Estimated by a model fitted to DFT

With estimated r²SCAN+rVV10, we obtain for Ni₃Sn₄ (001) on a HgCdTe₂ (100) [zincblende (110)] substrate (remark: this method failed a lab check: work of separation) a work of separation of 0.87 J/m². Calculations on I4/mmm NbPd3(101) on Cmce LaOS(110) with estimated r²SCAN+rVV10 (remark: this method failed a lab check: work of separation) yield a work of separation of 2.52 J/m². Calculations on P4/nmm ZrSiSe(001) on Pm-3m BaNbO3(100) with estimated r²SCAN+rVV10 yield a work of separation of 1.15 J/m². Calculations on Fm-3m PtSn2(111) on P-3m1 Ag2F(01-11) with estimated r²SCAN+rVV10 yield a work of separation of 1.15 J/m². Calculations on P63/mmc PtSn(10-10) on I-42d ZnSiAs2(110) with estimated r²SCAN+rVV10 (remark: this method failed a lab check: work of separation) yield a work of separation of 1.56 J/m². With estimated r²SCAN+rVV10, we obtain for ZrN (100) on a K₂MgH₄ (001) substrate (remark: this method failed a lab check: work of separation) a work of separation of 0.56 J/m². Calculations on NbC (001) (rock salt type) covered by Na (110) with estimated r²SCAN+rVV10 (remark: this method has passed no lab check, and failed one on pairs that react) yield a work of separation of 0.93 J/m². Calculations on Nb₅Si₃ (100) on a Hf₃AlN (021) substrate with estimated r²SCAN+rVV10 yield a work of separation of 3.87 J/m². Calculations on Nb₂AlC (0001) on a TbAs (100) substrate with estimated r²SCAN+rVV10 yield a work of separation of 2.59 J/m². With estimated r²SCAN+rVV10, we obtain for cubic C (100) on a Sr₃GeO (010) substrate a work of separation of 1.46 J/m². Calculations on Au (110) on a K₂Te (111) substrate with estimated r²SCAN+rVV10 (remark: this method failed a lab check: work of separation) yield a work of separation of 0.77 J/m². Calculations on Ni (100) on a CaHBr (001) substrate with estimated r²SCAN+rVV10 (remark: this method failed a lab check: work of separation) yield a work of separation of 0.43 J/m². Calculations on NbGa₃ (001) on a WC (112̄0) substrate with estimated r²SCAN+rVV10 yield a work of separation of 3.74 J/m². Calculations on Pt (111) on an ErMg (100) substrate with estimated r²SCAN+rVV10 yield a work of separation of 4.98 J/m². Calculations on Ni(001) on NiSi(111) (MnP structure) with estimated r²SCAN+rVV10 (remark: this method has passed no lab check, and failed one on pairs that react) yield a work of separation of 4.38 J/m². Calculations on P63/mmc Mo2GaC(0001) on Fm-3m SrSe(100) with estimated r²SCAN+rVV10 (remark: this method failed a lab check: work of separation) yield a work of separation of 1.56 J/m².